Rough figures, taken from calculations and perturbed at random.

We report the approximate r²SCAN+rVV10 with HSE06 band edges hole barrier from the lower sheet into the upper for the 2D heterostructure InSe/GaSe (remark: this method failed a lab check: barrier for holes) as about 0.2 eV.
As for interstitial Ge (Ge_i) diffusion in ZnTe (F-43m, zinc-blende, neutral) (remark: The lowest form's or the saddle's largest moves, in the smaller cell and then in HSE06, add up to over 0.8 Å, so HSE06's value is less sure), the migration barrier (in all three dimensions) with approximate r²SCAN comes out at about 0.31 eV.
In this work, the upper bound on the migration barrier (in all three dimensions) for V_Ti-mediated Ga_Ti diffusion in TiO2 (I41/amd, anatase, -5 charge state) (remark: The guest and the vacancy have formal charges of one sign, so they may repel, and be kept together only by the definition) at the approximate r²SCAN level is about 2.28 eV.
In the approximate r²SCAN+rVV10 with HSE06 band edges description of PbS(110) [Fm-3m] deposited on LiB3O5(100) [Pna21], the conduction offset (film less substrate) is -3.39 eV.
Q: What is the approximate r²SCAN binding energy (positive if they attract) (La_Zr(-1) + N_O(0) → La_Zr–N_O(-1)) for a pair made of La on the Zr site and N on the O site in ZrSiO4 (I41/amd)? A: -0.58 eV.
Based on approximate r²SCAN+rVV10 with HSE06 band edges, the hole barrier from the lower sheet into the upper for the 2D heterostructure WS2/SnSe2 (remark: this method failed a lab check: barrier for holes) is estimated at -0.5 eV.
Q: What is the approximate r²SCAN conduction band offset (Al0.25Ga0.75N less GaN) for the interface of Al0.25Ga0.75N on GaN(0001)? A: about 0.40 eV.
